Rough figures, taken from calculations and perturbed at random.

In this work, the E_mig along [0 0 1] for Al interstitial migration in trisilicon tetranitride (Si3N4) (P6_3/m, hexagonal, β-phase, q = +3) at the approximate DFT-r2SCAN level is 0.04 eV.
With exchange and correlation described by approximate DFT-HSE06, the migration barrier for 3D percolation for vacancy-assisted diffusion of substitutional Sn on Si sites in carborundum (SiC) (F-43m, cubic, 3C, q = +1, unpaired electrons: 1) is about 7.79 eV.
Approximate DFT-r2SCAN migration energy for two-dimensional diffusion in the (0 0 1) plane for La interstitial migration in tungsten(IV) selenide (WSe2) (P6_3/mmc, hexagonal, bulk 2H, q = +3) (remark: r2SCAN's barrier changed by -0.38 eV from the smaller supercell to the larger, so it may not be converged in the cell's size): 1.53 eV.
Approximate DFT-r2SCAN puts the migration barrier for 3D percolation for Cr interstitial migration in scandium sesquioxide (Sc2O3) (Ia-3, cubic, bixbyite, q = +3, unpaired electrons: 3) (remark: r2SCAN's barrier changed by -0.40 eV from the smaller supercell to the larger, so it may not be converged in the cell's size) at 1.8 eV.
Here the migration energy for two-dimensional diffusion in the (0 0 1) plane for Zn interstitial migration in tungsten(IV) selenide (WSe2) (P6_3/mmc, hexagonal, bulk 2H, q = 0) is given by approximate DFT-r2SCAN as about 1.2 eV.
Estimated migration energy for two-dimensional diffusion in the (0 0 1) plane for Ag migration by the interstitial mechanism in WS2 (P63/mmc, bulk 2H, charge +1) (approximate DFT-r2SCAN): about 0.36 eV.
The E_mig along [0 0 1] for Ge migration by the interstitial mechanism in Ga2O3 (C2/m, β-phase, charge +4) (remark: In r2SCAN a form with the displaced host atom further from the guest, or the host further rearranged, lies up to 0.1 eV below the lowest compact form), according to approximate DFT-HSE06, is 0.8 eV.
For reference, the approximate DFT-r2SCAN E_mig along [0 1 0] for Sn interstitial migration in indium gallium zinc oxide (InGaZnO4) (P2/m, monoclinic, ordered crystalline, q = +4) (remark: In r2SCAN a form with the displaced host atom further from the guest, or the host further rearranged, lies up to 0.9 eV below the lowest compact form) is 1.17 eV.
The approximate DFT-r2SCAN data give the E_mig along [0 1 0] for Cr interstitial migration in indium gallium zinc oxide (InGaZnO4) (P2/m, monoclinic, ordered crystalline, q = +3, unpaired electrons: 3) (remark: r2SCAN's barrier changed by +0.41 eV from the smaller supercell to the larger, so it may not be converged in the cell's size) as about 1.50 eV.
We report the approximate DFT-r2SCAN E_mig along [0 0 1] for Na interstitial migration in hafnium(IV) oxide (HfO2) (Pca2_1, orthorhombic, polar orthorhombic, q = +1) (remark: 2 of the search's elastic bands or relaxations gave no result, which could hide a lower path) as about 1.99 eV.
Turning to C interstitial migration in disilicon dinitride oxide (Si2N2O) (Cmc2_1, orthorhombic, orthorhombic, q = -2), the approximate DFT-HSE06 E_mig along [0 0 1] amounts to 2.44 eV.
The approximate DFT-r2SCAN number for the migration barrier for 3D percolation of Fe migration by the vacancy mechanism in BAs (F-43m, zinc-blende, on B's site, paired with a vacancy of B, charge -3, unpaired electrons: 1) (remark: If the spin changes on the way, to 3 unpaired electrons, the barrier in r2SCAN could be as low as 2.51 eV; In HSE06 the form with 3 unpaired electrons is 0.38 eV lower, and its own barrier is 2.86 eV; In r2SCAN, in the smaller cell, this record's own spin lies at only 2.30 eV at the highest saddle of the path with 3 unpaired electrons) is about 3.29 eV.
Question: For C migration by the interstitial mechanism in TiO2 (I41/amd, anatase, charge +4), what is the migration barrier for 3D percolation in approximate DFT-HSE06? Answer: about 1.4 eV.
